Surrogate-model predictions

Formula  Functional  Remark  W_sep [J/m2]
film of orthorhombic perovskite SrNbO3(100) on tetragonal Mo2B(001)  estimated r²SCAN+rVV10  -  2.54
film of α-CaF2(111) on tetragonal Na2HgO2(001)  estimated r²SCAN+rVV10  -  0.41
I4/mcm Fe2B(211) on P4mm PbTiO3(100)  estimated r²SCAN+rVV10  this method failed a lab check: work of separation  1.68
film of cubic LaSb(100) on orthorhombic Nb2B3(010)  estimated r²SCAN+rVV10  -  2.74
film of TaN(10-10) [P-6m2] on rhombohedral Zr3O(11-23)  estimated r²SCAN+rVV10  -  3.86
Ce(111) on a Ti2N(110) substrate  estimated r²SCAN+rVV10  this method has passed no lab check, and failed one on pairs that react  2.89
I4/mmm TiGa3(112) on P21212 Pd7Se4(100)  estimated r²SCAN+rVV10  -  2.7
film of tetragonal LuVO4(100) on trigonal PtS2(0001)  estimated r²SCAN+rVV10  -  0.38
P-3m1 Ag2F(10-10) on Cmcm Zr3AlN(021)  estimated r²SCAN+rVV10  -  3.49
film of orthorhombic PtGe2(010) on hexagonal WC(10-11)  estimated r²SCAN+rVV10  -  3.03
film of cubic LaMg(111) on cubic GaP(110)  estimated r²SCAN+rVV10  this method failed a lab check: work of separation  1.92
film of CrSi2-type TaGe2(10-10) on cubic YH2(111)  estimated r²SCAN+rVV10  -  2.02
P21/m TaSe3(001) on P6/mmm NbAu2(10-10)  estimated r²SCAN+rVV10  -  2.34
Pnma BaCl2(001) on Pnma BaSi2O5(100)  estimated r²SCAN+rVV10  -  0.81
Pbca PdS2(001) on Cmcm DyCl3(001)  estimated r²SCAN+rVV10  -  0.18
film of hexagonal LaGa2(10-11) on half-Heusler NbFeSb(110)  estimated r²SCAN+rVV10  this method failed a lab check: work of separation  2.61
film of marcasite-type NiSb2(101) on B2 TbZn(100)  estimated r²SCAN+rVV10  -  2.59
film of cubic LaTe(100) on cubic Nb3Pt(100)  estimated r²SCAN+rVV10  -  2.07
TiN(001) on a RuB2(110) substrate  estimated r²SCAN+rVV10  this method has passed no lab check, and failed one on pairs that react  2.04
P63/mcm Zr5Ge3(10-10) on Pca21 CoAsS(100)  estimated r²SCAN+rVV10  this method failed a lab check: work of separation  3.03
film of CaCu5-type ThIr5(11-21) on tetragonal Pt2Si(100)  estimated r²SCAN+rVV10  -  3.84
film of cubic CoSi(110) on cubic LaNi2(111)  estimated r²SCAN+rVV10  -  3.12
film of orthorhombic TiSi(001) on orthorhombic RuSb2(110)  estimated r²SCAN+rVV10  this method failed a lab check: work of separation  1.5
film of anticotunnite Cs2S(100) on orthorhombic Y3GaO6(110)  estimated r²SCAN+rVV10  -  0.67